ML-r2SCAN+U gives NiBeAs2O7 in P1, triclinic a K_0 of 119 GPa. ML-PBEsol predicts that SrPd3 in P42/mnm has a K_0 of 104 GPa. ML-r²SCAN predicts that Zr6GeIn in P4/mmm has a K_0 of 107 GPa. ML-r²SCAN gives rubidium gold oxide (Rb5Au3O2) in Pbam, orthorhombic a K_0 of 22.3 GPa.